# ML estimates (not simulated directly)

| Crystal | Symmetry | System | Theory | Remark | Transition level above valence band (+1/0) [eV] |
|---|---|---|---|---|---|
| triclinic ZnSiO3 | P-1, no. 2 | missing Si atom (v_{Si}) | ML-r2SCAN with HSE06 band edges | further charges may be stable | 1.60 |
| MgGeWN4 | R3 | interstitial Mg | ML-hybrid DFT (HSE06) | further charges may be stable | 3.20 |
| tetragonal ordered Mg0.5Cd0.5Se | P-4m2, no. 115 | Zn substituting for Mg (Zn_{Mg}) | ML-hybrid DFT (HSE06) | further charges may be stable | 0.01 |
| rhombohedral K2PbTe3O12 | R-3m, no. 166 | Cl substituting for O (Cl_{O}) | ML-r2SCAN with HSE06 band edges | further charges may be stable | 2.54 |
| tetragonal Sn(NH3)IF | P4mm, no. 99 | missing F atom (v_{F}) | ML-DD-RSH-CAM | further charges may be stable | 2.57 |
| cubic ordered Mg0.125Cd0.875S | F-43m, no. 216 | Dy substituting for Cd (Dy_{Cd}) | ML-r2SCAN+rVV10 with HSE06 band edges | further charges may be stable; 4f levels left out | 2.37 |
| tetragonal AgZn2GaSe4 | I-42m, no. 121 | Ga antisite on the Zn site (Ga_{Zn}) | ML-r2SCAN with HSE06 band edges | further charges may be stable | 1.82 |
| rhombohedral ZnGeO3 | R3c, no. 161 | Al substituting for Zn (Al_{Zn}) | ML-hybrid DFT (HSE06) | further charges may be stable | 3.69 |
| monoclinic Ca8As2S5 | P2/m, no. 10 | missing Ca atom (v_{Ca}) | ML-r2SCAN+rVV10 with HSE06 band edges | further charges may be stable | 0.06 |
| trigonal K2TeO3 | P-3, no. 147 | I substituting for Te (I_{Te}) | ML-hybrid DFT (HSE06) | further charges may be stable | 2.62 |
| triclinic Cs4B9S9 | P-1, no. 2 | Cs self-interstitial (Cs_{i}) | ML-r2SCAN with HSE06 band edges | further charges may be stable | 3.38 |
| rhombohedral Ca2Pt3O8 | R-3m, no. 166 | La substituting for Ca (La_{Ca}) | ML-r2SCAN with HSE06 band edges | further charges may be stable | 1.99 |